Estimated by a model fitted to DFT

Calculations on S_int^+2 in Al2O3 (θ-phase) with ML-r2SCAN yield a kinetic barrier to long-range diffusion of 0.68 eV.

With ML-estimated r2SCAN, we obtain for indium migration by the vacancy mechanism in ZrO2 (P42/nmc) (tetragonal, on Zr's site, paired with a vacancy of Zr, charge -5) a migration barrier of 2.7 eV.

Calculations on Cu_i with charge +2 in wurtzite ZnO with ML-r2SCAN yield a migration barrier of 0.52 eV.

Calculations on O-site Te with an adjacent O vacancy carrying total charge 0 in hafnon, HfSiO4 with estimated r2SCAN yield an energy barrier for diffusion (excluding formation) of 4.43 eV.